Approximate values from a learned model for known or invented materials (not first-principles results)

## Ca6GaN5 (P6_3/mcm, hexagonal), pair of Ca_Ga and Ga_Ca antisite defects, charge: 0
ML-DFT (r2SCAN) results
formation energy of a pair of neighbouring anti-site defects: 3.21 eV

## FePd3 (I4/mmm, tetragonal), pair of Fe_Pd and Pd_Fe antisite defects, charge: 0
ML-DFT (r2SCAN) results
formation energy of a pair of neighbouring anti-site defects: 0.31 eV

## Ca4Ni3In16 (Pmm2, orthorhombic), pair of Ni_Ca and Ca_Ni antisite defects, charge: 0
ML-DFT (r2SCAN) results
formation energy of a pair of neighbouring anti-site defects: 1.90 eV

## Heusler Co2FeGa, pair of Co_Fe and Fe_Co antisite defects, charge: 0
ML-DFT (r2SCAN) results
formation energy of a pair of neighbouring anti-site defects: 0.43 eV

## Ba5RhP (C2), Rh and Ba on each other's sites, charge: 0
ML-DFT (r2SCAN) results
formation energy of a pair of neighbouring anti-site defects: 3.27 eV

## Pt3Bi4 (C2/m, monoclinic), pair of Pt_Bi and Bi_Pt antisite defects, charge: 0
ML-DFT (r2SCAN) results
formation energy of a pair of neighbouring anti-site defects: 2.39 eV

## BaSrZr2O6 (Cmmm, orthorhombic), pair of Sr_Ba and Ba_Sr antisite defects, charge: 0
ML-r2SCAN+U results
formation energy of a pair of neighbouring anti-site defects: 0.14 eV

## Pb2YO4 (Pbam, orthorhombic), pair of Y_Pb and Pb_Y antisite defects, charge: 0
ML-DFT (r2SCAN) results
formation energy of a pair of neighbouring anti-site defects: 0.58 eV